These calculated values have been blurred a little, so none is exact.

Estimated segregation energy (from the interior of Ge) for interstitial F at the Ge/Si(111) interface (1.95×10¹⁴ cm⁻²) (remark: another sort of site lies lower) (approximate HSE06 hybrid DFT): 0.0 eV.
Question: For Tl in place of Ge or Si at the interface of Ge on Si(001) (1.69×10¹⁴ per cm²), what is the segregation energy (from the interior of Ge) in approximate HSE06 hybrid DFT? Answer: about 0.10 eV.
The segregation energy (from the interior of GaAs) for the copper interstitial defect at the interface formed by GaAs on the (110) face of germanium (1.46×10¹⁴ cm⁻²) (remark: another sort of site lies lower), according to approximate HSE06 hybrid DFT, is -0.2 eV.
For interstitial F at the Ge/Si(001) interface (1.69×10¹⁴ cm⁻²), the approximate HSE06 hybrid DFT segregation energy (from the interior of Si) is -0.1 eV.
Density functional theory with approximate HSE06 hybrid DFT puts the segregation energy (from the interior of Si0.5Ge0.5) for Sb in place of Ge or Si at the interface of Si0.5Ge0.5 on Si(110) (1.19×10¹⁴ per cm²) (remark: the alloy is an ordered stand-in) at about 0.01 eV.
The approximate HSE06 hybrid DFT segregation energy (from the interior of InAs) for the InAs/GaSb(001) heterojunction with an interfacial Cu interstitial (1.33×10¹⁴ cm⁻²) is 0.02 eV.
Density functional theory with approximate HSE06 hybrid DFT puts the segregation energy (from the interior of Si) for Zn in place of Ge or Si at the interface of Si0.75Ge0.25 on Si(001) (1.69×10¹⁴ per cm²) (remark: the alloy is an ordered stand-in) at -0.25 eV.
Approximate r2SCAN meta-GGA | O incorporated on the As sublattice at the AlAs-on-GaAs(001) interface (1.56×10¹⁴ cm⁻²) (remark: a nearly equal site gives another shift) | segregation energy (from the interior of GaAs) | about -0.98 eV
We consider substitutional Fe on the Ga or In site at the In₀.₂₅Ga₀.₇₅As/GaAs(001) heterointerface (1.56×10¹⁴ cm⁻²), for which the approximate HSE06 hybrid DFT segregation energy (from the interior of In0.25Ga0.75As) is about 0.0 eV.
Checked the approximate r2SCAN meta-GGA segregation energy (from the interior of Si) for interstitial Cl at the Ge/Si(001) interface (1.69×10¹⁴ cm⁻²) (remark: another sort of site lies lower) and got about -0.10 eV.
